These calculated values have been blurred a little, so none is exact.

If approximate r2SCAN is used for La on Ca's site next to Y on Ca's site in CaF2 (Fm-3m) (remark: the host may rearrange around La_Ca–Y_Ca(-1); the host may rearrange around La_Ca–Y_Ca(-2); at or just beyond a band edge in HSE06), the resulting transition level above valence band (-1/-2) is about 8.06 eV.
Approximate HSE06 puts the transition level above valence band (+1/-1) for silicon on the lanthanum site paired with aluminum on the lanthanum site in hexagonal lanthana (P-3m1) at about 3.76 eV.
The approximate HSE06 result for the transition level above valence band (+1/0) of a vacant oxygen site paired with titanium on the gallium site in monoclinic gallium(III) oxide is about 3.47 eV.
With the approximate HSE06 functional, the transition level above valence band (+1/0) for lanthanum on the zirconium site paired with fluorine on the oxygen site in ordered Hf0.5Zr0.5O2 (Pc, alloy with ordered site occupancy) works out to about 0.86 eV.
Q: What is the approximate HSE06 transition level above valence band (0/-1) for tungsten on the hafnium site paired with scandium on the hafnium site in m-hafnia? A: about 3.41 eV.
Using approximate HSE06, we find that the transition level above valence band (-2/-4) for strontium on the zirconium site paired with germanium on the zirconium site in monoclinic zirconium dioxide is 4.57 eV.
For a system consisting of magnesium on the gallium site paired with germanium on the gallium site in β-gallium(III) oxide, the approximate HSE06 transition level above valence band (+1/0) is about 0.72 eV.
This section concerns zirconium on the hafnium site paired with tantalum on the hafnium site in monoclinic hafnia, whose transition level above valence band (0/-1) in approximate HSE06 is about 5.23 eV.
The transition level above valence band (+3/+2) for As on Si's site next to S on C's site in 4H-SiC (P63mc), according to approximate HSE06, is 1.38 eV.
For C on N's site next to Zr on Al's site in wurtzite AlN (P63mc) (remark: C_N–Zr_Al(+4) may not be converged), the transition level above valence band (+4/+3) at the approximate HSE06 level of theory is -0.7 eV.
Result for calcium on the gallium site in β-gallium(III) oxide, approximate HSE06 level, transition level above valence band (0/-1): 0.76 eV.
The table lists the approximate PBE0 transition level above valence band (-1/-2) for magnesium on the boron site paired with beryllium on the boron site in boron nitride (F-43m) as about 1.67 eV.
The entry for N on As's site next to a vacancy of As in zinc-blende GaAs (F-43m) (remark: N_As–v_As can rearrange into a lower defect) records the approximate HSE06 transition level above valence band (+1/-1) as 1.4 eV.
The approximate r2SCAN value of the transition level above valence band (+1/0) for tungsten on the hafnium site paired with silicon on the hafnium site in monoclinic hafnia is about 2.7 eV.
Going by approximate r2SCAN, the transition level above valence band (+2/0) for sulfur on the phosphorus site paired with sulfur on the phosphorus site in zinc-blende gallium(III) phosphide (F-43m) (remark: the host may rearrange around S_P–S_P(0)) should be about 1.2 eV.
